Compound  Space group  Functional  Valence spin splitting coefficient α [eV Å]
rhombohedral CeZnPAs  R-3m, no. 166  ML-r2SCAN+SOC  0.0000
CuSnSeF  P4/nmm  ML-r2SCAN+SOC  0.0000
tetragonal Cs2Ga3Ge8BSe20S2  I4/mmm, no. 139  ML-r2SCAN+SOC  0.0000
triclinic ZnAl2S2Se2  P1, no. 1  ML-r2SCAN+SOC  0.0982
Mg3PS2N13  P21/m  ML-r2SCAN+SOC  0.0000
tetragonal Sr3GeO5  P4/ncc, no. 130  ML-r2SCAN+SOC  0.0000
monoclinic Cs6AgBr5  C2/m, no. 12  ML-r2SCAN+SOC  0.0000
monoclinic RbHgPF6  Cm, no. 8  ML-r2SCAN+SOC  0.1069
C3H10N2TeBe  Pbcm  ML-r2SCAN+SOC  0.0000
CsAgPbS2  C2/m  ML-r2SCAN+SOC  0.0000
rhombohedral HgMgO2  R-3m, no. 166  ML-r2SCAN+SOC  0.0000
monoclinic LaAg5Se4  C2, no. 5  ML-r2SCAN+SOC  0.2478
Fr2KI3  P-3m1  ML-r2SCAN+SOC  0.0000
tetragonal RbPdAsS4  I4/mcm, no. 140  ML-r2SCAN+SOC  0.0000
rhombohedral Mg3Bi2Se6  R3, no. 146  ML-r2SCAN+SOC  0.3889
monoclinic In2TeSe2  C2/m, no. 12  ML-r2SCAN+SOC  0.0000